Ta2MoCl3 (Pmmm); ML-r²SCAN+U+rVV10; highest plasma frequency 3.76 eV
PuZr3Mo6IO26 (Cmcm); ML-r²SCAN+rVV10; hole density of states mass 9.8 m_e